# Learned estimates of DFT results

Imma NiFe2O4(100) [spinel (110)] on Pm-3m BaSnO3(100) by ML-r²SCAN+rVV10 with HSE06 band edges -> VBO (NiFe<sub>2</sub>O<sub>4</sub> relative to BaSnO<sub>3</sub>) 1.1 eV
P21/c Ag2SiS3(001) on P3121 Te(10-10) by ML-r²SCAN+rVV10 with HSE06 band edges -> VBO (Ag<sub>2</sub>SiS<sub>3</sub> relative to Te) -0.9 eV
F-43m ScPtSb(110) on I4/mmm K2HgO2(001), fit 2 by ML-r²SCAN+rVV10 with HSE06 band edges -> VBO (ScPtSb relative to K<sub>2</sub>HgO<sub>2</sub>) 2.3 eV
B1 MgO (100)/cubic GeTe (110), lattice match 2 by ML-r²SCAN+rVV10 with HSE06 band edges -> VBO (MgO relative to GeTe) -1.8 eV
cubic CeO<sub>2</sub> (110)/orthorhombic Rb<sub>2</sub>PtS<sub>2</sub> (013), lattice match 3 by ML-r²SCAN+rVV10 with HSE06 band edges -> VBO (CeO<sub>2</sub> relative to Rb<sub>2</sub>PtS<sub>2</sub>) -2.2 eV
hexagonal MoS<sub>2</sub> (0001)/C-type Lu<sub>2</sub>O<sub>3</sub> (100) by ML-r²SCAN+rVV10 with HSE06 band edges -> VBO (MoS<sub>2</sub> relative to Lu<sub>2</sub>O<sub>3</sub>) 1.1 eV
cubic Rb<sub>2</sub>O (100)/orthorhombic MoO<sub>3</sub> (100) by ML-r²SCAN+rVV10 with HSE06 band edges -> VBO (Rb<sub>2</sub>O relative to MoO<sub>3</sub>) 2.2 eV
monoclinic ZnV<sub>2</sub>O<sub>6</sub> (001)/rhombohedral InF<sub>3</sub> (11-20) by ML-r²SCAN+rVV10 with HSE06 band edges -> VBO (ZnV<sub>2</sub>O<sub>6</sub> relative to InF<sub>3</sub>) 2.9 eV
orthorhombic GdScO<sub>3</sub> (001)/cubic LiBr (100) by ML-r²SCAN+rVV10 with HSE06 band edges (remark: 4f levels left out) -> VBO (GdScO<sub>3</sub> relative to LiBr) 0.3 eV
orthorhombic Y<sub>3</sub>TaO<sub>7</sub> (010)/hexagonal CdSe (11-20) by ML-r²SCAN+rVV10 with HSE06 band edges -> VBO (Y<sub>3</sub>TaO<sub>7</sub> relative to CdSe) -1.1 eV
C2/c LuNbO4(110) on Pm-3m TlBr(110) by ML-r²SCAN+rVV10 with HSE06 band edges -> VBO (LuNbO<sub>4</sub> relative to TlBr) -1.4 eV
zircon-type ThSiO<sub>4</sub> (110)/monoclinic TiS<sub>3</sub> (10-1) by ML-r²SCAN+rVV10 with HSE06 band edges -> VBO (ThSiO<sub>4</sub> relative to TiS<sub>3</sub>) -3.0 eV
β-Mg<sub>2</sub>Si (111)/orthorhombic CaNb<sub>2</sub>O<sub>4</sub> (100) by ML-r²SCAN+rVV10 with HSE06 band edges -> VBO (Mg<sub>2</sub>Si relative to CaNb<sub>2</sub>O<sub>4</sub>) 0.0 eV
BaNiO3(10-10) (P63/mmc)/CdAs2(110) (I4122) interface by ML-r²SCAN+rVV10 with HSE06 band edges -> VBO (BaNiO<sub>3</sub> relative to CdAs<sub>2</sub>) -2.2 eV
C2/c BiO2(111) on P4/nmm BiOF(001) by ML-r²SCAN+rVV10 with HSE06 band edges -> VBO (BiO<sub>2</sub> relative to BiOF) -0.4 eV
orthorhombic PdSe<sub>2</sub> (001)/rhombohedral MgAl<sub>2</sub>Se<sub>4</sub> (0001) by ML-r²SCAN+rVV10 with HSE06 band edges -> VBO (PdSe<sub>2</sub> relative to MgAl<sub>2</sub>Se<sub>4</sub>) 0.4 eV